Machine-learning estimates, not calculations

When Hf(0001) on a Ni$_{3}$P(101) substrate is calculated with ML-estimated r2SCAN+rVV10, the work of separation per unit area is 4.71 J/m2.
When Ni$_{3}$P(110) on a V$_{8}$N(100) substrate is calculated with ML-estimated r2SCAN+rVV10, the work of separation per unit area is 4.59 J/m2.
We ran ML-estimated r2SCAN+rVV10 on YIr$_{2}$(110) on a rhombohedral Ga$_{2}$O$_{3}$(01$\bar{1}$2) substrate (remark: this method failed a lab check: work of separation) and found that its work of separation per unit area is 2.5 J/m2.
When PdSi(011) on a Sn(101) substrate is calculated with ML-estimated r2SCAN+rVV10, the work of separation per unit area is 1.59 J/m2.
We ran ML-estimated r2SCAN+rVV10 on Pnma Ru2Si(001) on I4/mmm Sr2TiO4(001) (remark: this method failed a lab check: work of separation) and found that its work of separation per unit area is 1.61 J/m2.
We ran ML-estimated r2SCAN+rVV10 on InTe(100) on a ZrSi(111) substrate and found that its work of separation per unit area is 1.11 J/m2.
We ran ML-estimated r2SCAN+rVV10 on KPrO$_{2}$(0001) on a SrMg$_{2}$N$_{2}$(0001) substrate and found that its work of separation per unit area is 0.45 J/m2.
When bcc W(110) on a ZnAs(010) substrate is calculated with ML-estimated r2SCAN+rVV10 (remark: this method failed a lab check: work of separation), the work of separation per unit area is 2.82 J/m2.
We ran ML-estimated r2SCAN+rVV10 on Pm-3n Mo3Si(100) on I4/mcm W5Si3(100) and found that its work of separation per unit area is 4.05 J/m2.
When TiW(110) [bcc (110)] on a KAuO$_{2}$(011) substrate is calculated with ML-estimated r2SCAN+rVV10 (remark: this method failed a lab check: work of separation), the work of separation per unit area is 4.47 J/m2.
When Pt(111) on Ta-ended TaN(10−12) (tungsten carbide structure) is calculated with ML-estimated r2SCAN+rVV10 (remark: this method has passed no lab check, and failed one on pairs that react), the interface separation energy is 5.62 J/m2.
We ran ML-estimated r2SCAN+rVV10 on AgMg(110) on ZnO(11−20) (wurtzite structure) (remark: this method failed a lab check: a work of adhesion's change between two substrates) and found that its interface separation energy is 1.69 J/m2.
When Ga(111) on a Ru(0001) substrate is calculated with ML-estimated r2SCAN+rVV10, the work of separation per unit area is 3.64 J/m2.
When Bi(0001) on a Ta$_{2}$GaC(0001) substrate is calculated with ML-estimated r2SCAN+rVV10, the work of separation per unit area is 1.84 J/m2.
When Sc$_{2}$C(0001) on a SrGa$_{4}$(103) substrate is calculated with ML-estimated r2SCAN+rVV10, the work of separation per unit area is 2.24 J/m2.
We ran ML-estimated r2SCAN+rVV10 on AlB$_{2}$(0001) on a MgPd(111) substrate and found that its work of separation per unit area is 3 J/m2.
We ran ML-estimated r2SCAN+rVV10 on P-421c Pd4Se(001) on I4/mmm TiH2(101) and found that its work of separation per unit area is 2.94 J/m2.
We ran ML-estimated r2SCAN+rVV10 on ZrTe$_{2}$(0001) on a GdAlO$_{3}$(110) substrate (remark: this method failed a lab check: work of separation) and found that its work of separation per unit area is 0.31 J/m2.
When TiTc(111) on a Sb(0001) substrate is calculated with ML-estimated r2SCAN+rVV10, the work of separation per unit area is 3.4 J/m2.
We ran ML-estimated r2SCAN+rVV10 on Pbcm CaNb2O4(100) on F-43m GaAs(110) and found that its work of separation per unit area is 0.96 J/m2.
We ran ML-estimated r2SCAN+rVV10 on Pd(100) on a RbMnF$_{3}$(100) substrate (remark: this method failed a lab check: work of separation) and found that its work of separation per unit area is 0.9 J/m2.